Neural-network predictions for known or invented materials (not simulated directly)

ML-r2SCAN+rVV10 run on Cs2PSe5 (P-1) finished: hydrostatic bulk modulus = 12 GPa